Surrogate-model predictions

surrogate r2SCAN+rVV10 predicts that TaB2(10-12) [P6/mmm]/KLaO2(0001) [R-3m] (remark: this method failed a lab check: work of separation) has an interface separation energy of 0.6 J/m².

surrogate r2SCAN+rVV10 gives Pd13Te3(100) [Fd-3m]/YNiSb(100) [F-43m] (remark: this method failed a lab check: work of separation) an interface separation energy of 2.6 J/m².

surrogate r2SCAN+rVV10 gives Mg(0001) [P6_3/mmc]/NbTe2(20-1) [C2/m] an interface separation energy of 0.8 J/m².

surrogate r2SCAN+rVV10 predicts that W5Si3(101) [I4/mcm]/FeRh(110) [Pm-3m] has an interface separation energy of 3.9 J/m².

surrogate r2SCAN+rVV10 gives V(110) in contact with C(110) (diamond structure) (remark: this method failed its lab check) a work of interfacial separation per unit area of 7.2 J/m².

surrogate r2SCAN+rVV10 predicts that NiSi2(111) [Fm-3m]/Ag(100) [Fm-3m] has an interface separation energy of 2 J/m².

surrogate r2SCAN+rVV10 predicts that YSi2(103) [I4_1/amd]/Sr2Ge(010) [Pnma] (remark: this method failed a lab check: work of separation) has an interface separation energy of 1.3 J/m².

surrogate r2SCAN+rVV10 predicts that ZrAl3(001) [I4/mmm]/RbGeI3(100) [Pm-3m] (remark: this method failed a lab check: work of separation) has an interface separation energy of 0.8 J/m².

surrogate r2SCAN+rVV10 predicts that P63/mmc Cd(10-11) on Pm-3n W(111) has an interface separation energy of 3.2 J/m².

surrogate r2SCAN+rVV10 predicts that W2C(111) [Pbcn]/Tl2PtCl6(100) [Fm-3m] (remark: this method failed a lab check: work of separation) has an interface separation energy of 1.3 J/m².

surrogate r2SCAN+rVV10 gives P-4m2 Ga2AsP(100) [zincblende (110)] on Fm-3m Rb2Se(110) an interface separation energy of 0.7 J/m².

surrogate r2SCAN+rVV10 predicts that FeNi3(110) [Pm-3m]/Sm2O2Te(103) [I4/mmm] (remark: this method failed a lab check: work of separation) has an interface separation energy of 1.9 J/m².

surrogate r2SCAN+rVV10 predicts that HoHg(111) [Pm-3m]/PtGeSe(010) [Pca2_1] (remark: this method failed a lab check: work of separation) has an interface separation energy of 2.5 J/m².

surrogate r2SCAN+rVV10 gives V8N(110) [P4_2/mnm]/LiTl(100) [Pm-3m] an interface separation energy of 2.6 J/m².

surrogate r2SCAN+rVV10 predicts that ThP(100) [Fm-3m]/Fe3Al(100) [Fm-3m] has an interface separation energy of 3 J/m².

surrogate r2SCAN+rVV10 predicts that Fe(110) in contact with WB(110) (α-MoB type) (remark: this method has passed no lab check, and failed one on pairs that react) has a work of interfacial separation per unit area of 4.3 J/m².